Estimates, from a fitted model

Each compound, then its ML-estimated energy of formation [eV/atom]
Ca4Ga3 is -0.45
LaEu is -0.05
Li2AlZnF7 is -3.3
SiS is -0.59
CaSmCoS4 is -1.7
Ga2SiO5 is -2.6
Rb3Ti4O15 is -2.2
MnPt2I10 is -0.31
Si4Ni15 is -0.39
MgTlHF4 is -2.6
Yb3Ge2O3F7 is -3.4
NaTcCO4 is -1.7
Cmcm YSb2 is -0.9
Na3NdCl6 is -2.3
TlHg3Sb2Cl3 (Pbcm, No. 57) is -0.57
Ca3CI4Cl6 is -1.6